Learned estimates of DFT results for materials that may not exist

[ML-HSE06] Y₁₁SiTa₃TcO₂₈ (space group P1): predicted band gap = 3.4 eV